Machine-learning estimates, not calculations

According to estimated r2SCAN+rVV10, a film of CrB<sub>4</sub>(001) [Pnnm] on CsAu(110) [Pm-3m] (remark: this method failed a lab check: work of separation) has a work of separation of 1.24 J/m². According to estimated r2SCAN+rVV10, Pnma Co2Si(101) on P63/mmc Cr2AlC(0001) has a work of separation of 5.39 J/m². According to estimated r2SCAN+rVV10, a film of YMg(100) [Pm-3m] on SrCN<sub>2</sub>(01-12) [R-3m] (remark: this method failed a lab check: work of separation) has a work of separation of 1.07 J/m². According to estimated r2SCAN+rVV10, a film of Rh(110) [Fm-3m] on LaSeF(0001) [P6<sub>3</sub>/mmc] (remark: this method failed a lab check: work of separation) has a work of separation of 1.17 J/m². At the estimated r2SCAN+rVV10 level, a film of MgF<sub>2</sub>(110) [P4<sub>2</sub>/mnm] on BaZrO<sub>3</sub>(110) [Pm-3m] shows a work of separation of 0.94 J/m². At the estimated r2SCAN+rVV10 level, I-42d MgGeP2(100) on R-3 CaSnF6(01-12) shows a work of separation of 0.75 J/m². According to estimated r2SCAN+rVV10, a film of WTe<sub>2</sub>(001) [Pmn2<sub>1</sub>] on KAuO<sub>2</sub>(001) [Pmmm] (remark: this method failed a lab check: work of separation) has a work of separation of 0.24 J/m². According to estimated r2SCAN+rVV10, a film of NiB(110) [Cmcm] on TiAl(110) [P4/mmm] has a work of separation of 4.23 J/m². According to estimated r2SCAN+rVV10, Pd(111) in contact with Li<sub>2</sub>O(111) (remark: this method failed a lab check: a work of adhesion's change between two substrates) has a work of separation of 0.81 J/m². According to estimated r2SCAN+rVV10, a film of IrO<sub>2</sub>(110) [P4<sub>2</sub>/mnm] on Li<sub>3</sub>Sb(110) [Fm-3m] (remark: this method failed a lab check: work of separation) has a work of separation of 3.03 J/m². According to estimated r2SCAN+rVV10, a film of Cr<sub>5</sub>B<sub>3</sub>(001) [I4/mcm] on NbRh<sub>3</sub>(110) [Pm-3m] has a work of separation of 5.25 J/m². At the estimated r2SCAN+rVV10 level, a film of W(100) [Im-3m] on RbHoSe<sub>2</sub>(10-14) [R-3m] (remark: this method failed a lab check: work of separation) shows a work of separation of 1.44 J/m².